Predictions of a model fitted to DFT for materials that may not exist

[ML-r2SCAN+rVV10] P63mc BeO(10-10) on P-3m1 ZrS2(0001) (remark: this method failed a lab check): work of separation = 0.3 J/m²
[ML-r2SCAN+rVV10] ZnTe (110) [F-43m] with a LaGaO3 (100) [Pnma] overlayer (remark: this method failed a lab check): work of separation = 0.7 J/m²
[ML-r2SCAN+rVV10] BaTe3 (100) [P-421m] with a CoGa (110) [Pm-3m] overlayer (remark: this method failed a lab check): work of separation = 1.3 J/m²
[ML-r2SCAN+rVV10] Pmmn Cu3Al(100) on Fm-3m BaTe(100) (remark: this method failed a lab check): work of separation = 0.8 J/m²
[ML-r2SCAN+rVV10] AgAlS2 (101) [I-42d] with a TbZn (111) [Pm-3m] overlayer (remark: this method failed a lab check): work of separation = 2.2 J/m²
[ML-r2SCAN+rVV10] SrBi2O4 (100) [C2/m] with a RuAl (100) [Pm-3m] overlayer, lattice match 2 (remark: this method failed a lab check): work of separation = 1.5 J/m²
[ML-r2SCAN+rVV10] CdGeAs2 (101) [I-42d] with a KBiS2 (10-14) [R-3m] overlayer, lattice match 2 (remark: this method failed a lab check): work of separation = 0.4 J/m²
[ML-r2SCAN+rVV10] La (100) [Fm-3m] with a La2O2Te (102) [I4/mmm] overlayer (remark: this method failed a lab check): work of separation = 1.2 J/m²
[ML-r2SCAN+rVV10] GeF2 (100) [P212121] with a ZrTe (10-10) [P-6m2] overlayer (remark: this method failed a lab check): work of separation = 0.2 J/m²
[ML-r2SCAN+rVV10] Li3TaO4 (001) [C2/c] with a BiVO4 (010) [C2/c] overlayer (remark: this method failed a lab check): work of separation = 1.4 J/m²
[ML-r2SCAN+rVV10] YCuS2 (101) [Pnma] with a ScB2 (10-11) [P6/mmm] overlayer (remark: this method failed a lab check): work of separation = 1.4 J/m²
[ML-r2SCAN+rVV10] Ba4Ta2O9 (0001) [P63/m] with a BaAgSb (10-10) [P63/mmc] overlayer (remark: this method failed a lab check): work of separation = 0.8 J/m²
[ML-r2SCAN+rVV10] Na2Te (110) [Fm-3m] with a ThN (100) [Fm-3m] overlayer (remark: this method failed a lab check): work of separation = 0.7 J/m²
[ML-r2SCAN+rVV10] P63/mmc Dy(10-10) on Fm-3m NbN(100) (remark: this method failed a lab check): work of separation = 2.6 J/m²
[ML-r2SCAN+rVV10] TiO2 (101) [P42/mnm] with a Te (10-10) [P3121] overlayer (remark: this method failed a lab check): work of separation = 0.3 J/m²
[ML-r2SCAN+rVV10] Fd-3m TiW(100) [bcc (100)] on P-3m1 CaCd2Sb2(10-11) (remark: this method failed a lab check): work of separation = 2.0 J/m²
[ML-r2SCAN+rVV10] P63/mmc V2AlC(0001) on P6/mmm NbB2(0001), fit 3 (remark: this method failed a lab check): work of separation = 6.6 J/m²
[ML-r2SCAN+rVV10] TlF3 (010) [Pnma] with a ZnSiO3 (110) [C2/c] overlayer (remark: this method failed a lab check): work of separation = 1.1 J/m²
[ML-r2SCAN+rVV10] OsSb2 (010) [Pnnm] with a VP (10-10) [P63/mmc] overlayer (remark: this method failed a lab check): work of separation = 1.5 J/m²
[ML-r2SCAN+rVV10] Pnnm PtGe2(010) on P63mc ZnO(11-20) (remark: this method failed a lab check): work of separation = 1.3 J/m²
[ML-r2SCAN+rVV10] Na2PtO2 (001) [Immm] with a V2AlC (0001) [P63/mmc] overlayer (remark: this method failed a lab check): work of separation = 1.1 J/m²
[ML-r2SCAN+rVV10] InI (010) [Cmcm] with an Al2TiO5 (010) [Cmcm] overlayer, lattice match 2 (remark: this method failed a lab check): work of separation = 0.3 J/m²
[ML-r2SCAN+rVV10] LiO (11-20) [P63/mmc] with a SiGe (110) [F-43m] overlayer (remark: this method failed a lab check): work of separation = 3.6 J/m²
[ML-r2SCAN+rVV10] As2Te3 (001) [C2/m] with a Ba5Nb4O15 (0001) [P-3m1] overlayer (remark: this method failed a lab check): work of separation = 0.3 J/m²